Predictions of a model fitted to DFT for real and hypothetical materials.

## Lu₂CoS₂O₁₄Te₂ (No. 2)
ML-r2SCAN+U results
shear modulus: 28.7 GPa